Estimates for ideal, clean interfaces

Q: What does ML-r²SCAN+rVV10 give for P21/m HfS3(001) on F-43m CdTe(110)?
A: The work per unit area to separate the interface into two free surfaces is 0.18 J m⁻².

Task: estimate the ML-r²SCAN+rVV10 result for a Pm-3m SrHg(100)/I4/mmm Pt2Si(100) junction.
Answer: work per unit area to separate the interface into two free surfaces 2.55 J m⁻²

Q: What does ML-r²SCAN+rVV10 give for I4/mmm Sr4As2O(001) on P42/nmc HfO2(001)?
A: The work per unit area to separate the interface into two free surfaces is 1.2 J m⁻².

Task: estimate the ML-r²SCAN+rVV10 result for Pnnm CuSe2(101) on P4/nmm Bi2OS2(001) (remark: this method failed a lab check: work of separation).
Answer: work per unit area to separate the interface into two free surfaces 0.33 J m⁻²

Q: What does ML-r²SCAN+rVV10 give for Pm-3m ThTe(110) on Pm-3m KZnF3(110) (remark: this method failed a lab check: work of separation)?
A: The work per unit area to separate the interface into two free surfaces is 1.29 J m⁻².

Q: What does ML-r²SCAN+rVV10 give for a Na(110)/HfN(110) (rock salt structure) stack (remark: this method has passed no lab check, and failed one on pairs that react)?
A: The reversible work per unit area to separate the interface into two free surfaces is 1.46 J m⁻².

Task: estimate the ML-r²SCAN+rVV10 result for AgMg(110) on MgWO4(−111) (wolframite structure) (remark: this method failed a lab check: a work of adhesion's change between two substrates).
Answer: reversible work per unit area to separate the interface into two free surfaces 0.89 J m⁻²

Q: What does ML-r²SCAN+rVV10 give for a Pnma GeSe(100)/P-3m1 Sm2O2S(0001) junction?
A: The work per unit area to separate the interface into two free surfaces is 0.49 J m⁻².

Task: estimate the ML-r²SCAN+rVV10 result for a Fm-3m LaMg3(100)/P4_2/nmc HfO2(001) junction (remark: this method failed a lab check: work of separation).
Answer: work per unit area to separate the interface into two free surfaces 1.69 J m⁻²

Q: What does ML-r²SCAN+rVV10 give for a P6_3mc Ru7B3(0001)/Im-3m Li(110) junction?
A: The work per unit area to separate the interface into two free surfaces is 3.08 J m⁻².

Task: estimate the ML-r²SCAN+rVV10 result for a Nb(110)/TiO2-terminated SrTiO3(001) (cubic perovskite structure) stack (remark: this method failed a lab check: a work of adhesion's change between two substrates).
Answer: reversible work per unit area to separate the interface into two free surfaces 2.76 J m⁻²

Q: What does ML-r²SCAN+rVV10 give for an Imma Zn2SnO4(001) [spinel (100)]/I-4 Cu2ZnGeTe4(100) junction?
A: The work per unit area to separate the interface into two free surfaces is 0.52 J m⁻².

Q: What does ML-r²SCAN+rVV10 give for Fm-3m Pd(111) on R-3m BaNiF6(10-10) (remark: this method failed a lab check: work of separation)?
A: The work per unit area to separate the interface into two free surfaces is 0.88 J m⁻².

Task: estimate the ML-r²SCAN+rVV10 result for a TiN(001)/Nb-terminated Nb2AlC(0001) (211 MAX structure) stack (remark: this method has passed no lab check, and failed one on pairs that react).
Answer: reversible work per unit area to separate the interface into two free surfaces 3 J m⁻²

Q: What does ML-r²SCAN+rVV10 give for a P-6m2 TaN(10-10)/Fm-3m ZrN(100) junction?
A: The work per unit area to separate the interface into two free surfaces is 2.2 J m⁻².

Q: What does ML-r²SCAN+rVV10 give for a P6_3/mmc MnSb(10-10)/Cc BiScO3(010) junction (remark: this method failed a lab check: work of separation)?
A: The work per unit area to separate the interface into two free surfaces is 1.21 J m⁻².